# Estimates from a network trained on simulations

Compound, Symmetry, System, Theory, Remark, Result
HfTi4Pd8, I4/mmm, (001) surface, ML-r2SCAN, -, surface energy 1.77 J/m²
tetragonal Y2Mg3AuAl4, "P-4m2, No. 115", -, ML-r2SCAN, -, plasma frequency 4.25 eV
IrSn on O-terminated diamond(111), -, -, ML-r2SCAN with HSE06 band edges, this method failed a lab check, electron barrier 4.13 eV
orthorhombic Y2ZrO5, "Cmcm, No. 63", -, ML-r2SCAN, without LO-TO splitting, highest zone-center phonon frequency 702 cm⁻¹